| Formula | Theory | Valence offset (film less substrate) [eV] |
|---|---|---|
| Fm-3m KF(100) on Pna21 MgSiN2(100) | ML-r2SCAN+rVV10 with HSE06 band edges | -4.16 |
| MgRh2O4(110) (Fd-3m) deposited on LiAlSi(110) (F-43m) | ML-r2SCAN+rVV10 with HSE06 band edges | -1.61 |
| P4/nmm CaHCl(001) on P63mc BeO(10-10) | ML-r2SCAN+rVV10 with HSE06 band edges | 1.01 |
| AgLaOS(001) (P4/nmm) deposited on RbGeI3(110) (Pm-3m) | ML-r2SCAN+rVV10 with HSE06 band edges | -0.43 |
| P-3m1 CaI2(0001) on R-3m KLuS2(0001) | ML-r2SCAN+rVV10 with HSE06 band edges | -3.87 |
| Pm-3m CsCl(110) on Cm InGa3N4(010) [wurtzite (11-20)] | ML-r2SCAN+rVV10 with HSE06 band edges | -2.26 |
| Ca2Si(001) (Pnma) deposited on SiGe(110) (F-43m) | ML-r2SCAN+rVV10 with HSE06 band edges | -0.01 |
| InBO3(10-11) (R-3c) deposited on PbTiO3(100) (Pm-3m) | ML-r2SCAN+rVV10 with HSE06 band edges | -1.45 |
| CdF2(111) (Fm-3m) deposited on Ag2SiO3(010) (P2_12_12_1), fit 2 | ML-r2SCAN+rVV10 with HSE06 band edges | -3.14 |
| Y6WO12(11-20) (R-3) deposited on ZrSe3(001) (P2_1/m) | ML-r2SCAN+rVV10 with HSE06 band edges | -0.03 |
| Sr3SiO5(101) (P4/ncc) deposited on La2SiO5(100) (P2_1/c), fit 2 | ML-r2SCAN+rVV10 with HSE06 band edges | 0.75 |
| SiS2(010) (Ibam) deposited on SrTiO3(110) (Pm-3m), fit 2 | ML-r2SCAN+rVV10 with HSE06 band edges | 0.02 |